crystal	space group	system	method	remark	result
TaC/InAs(110)	-	-	ML-r2SCAN with HSE06 band edges	this method failed a lab check	electron barrier -0.62 eV
P6/mmm YGa2(11-20) on P6_3/mmc Ru(0001)	-	-	ML-r2SCAN+rVV10	this method failed a lab check	work of separation 3.79 J/m²
Ta4C2PS	P-6m2	(11-20) surface plane	ML-r2SCAN+rVV10	-	work function 4.01 eV
GaAs/Al0.125Ga0.875As on AlAs0.5P0.5(001)	-	-	ML-HSE06 + spin-orbit coupling	this method failed a lab check	electron barrier from the first layer into the second 0.06 eV
Zr4AlZn3Ag4	P4/nmm	-	ML-r2SCAN meta-GGA	-	formation energy -0.21 eV per atom
Al solute in Au at 750 K	-	-	ML-r2SCAN meta-GGA	-	free energy of segregation to grain boundaries -0.28 eV
MoCo7	Fm-3m	-	ML-r2SCAN meta-GGA	-	bulk modulus 213 GPa
HfIrPdIn	F-43m	-	ML-r2SCAN meta-GGA	-	plasma frequency 4.96 eV
Nd3MgZn2Pt3	P1	-	ML-r2SCAN meta-GGA	-	bulk modulus 90 GPa
Sr2Cu2HfS5	C2/m	at a temperature of 300 K	ML-r2SCAN meta-GGA	-	isotopically pure lattice thermal conductivity 1.79 W/(m K)
NaNi2Si	Fm-3m	-	ML-PBEsol + spin-orbit coupling	-	resistivity at 300 K 11.5 μΩ cm
LiTmS2	P-3m1	(10-11) surface plane, from the bulk band edges	ML-HSE06 hybrid DFT	4f levels left out	ionization potential 6.00 eV
SrGa11Cu3Ag3	R3	-	ML-r2SCAN meta-GGA	-	resistivity at 300 K 25.6 μΩ cm
Sr2AgGaN2H2	Pccm	-	ML-HSE06 hybrid DFT	-	predicted band gap 2.20 eV
Al2Te2Se	Cmc2_1	-	ML-r2SCAN meta-GGA	without LO-TO splitting	highest zone-center phonon frequency 388 cm⁻¹
SmSb3N6	P21/m	(100) surface	ML-r2SCAN+rVV10	-	surface energy 1.11 J/m²
Ti4Si2N7	P-3m1	-	ML-r2SCAN meta-GGA	-	shear modulus 88 GPa
Ni2CoS4	Fd-3m	neutral missing S atom (v_S), sulfur-rich environment	ML-r2SCAN meta-GGA	-	formation energy 1.97 eV
K8As2Te	R-3m	-	ML-r2SCAN+rVV10	-	bulk modulus 15.1 GPa
Sr4Ga3SiP8	P-1	Li dopant on a Sr site (Li_Sr), at the chemical potential limit most favorable to the defect	ML-r2SCAN+rVV10 with HSE06 band edges	further charges may be stable	formation energy with Fermi level in mid gap 0.76 eV
Cr2Co3Ge	P-3m1	(10-14) surface plane	ML-r2SCAN meta-GGA	-	work function 4.41 eV
ScHfCo	P4/nmm	-	ML-r2SCAN meta-GGA	-	plasma frequency 3.52 eV
Rh4H6CdN8S2	P2_1/c	-	ML-r2SCAN+rVV10	-	hole mass 2.12 m_e
AlAs–Al0.0625Ga0.9375P0.875Sb0.125 heterointerface, coherently strained to (001)-oriented GaAs	-	-	ML-HSE06 + spin-orbit coupling	this method failed a lab check	hole barrier from the first layer into the second -0.49 eV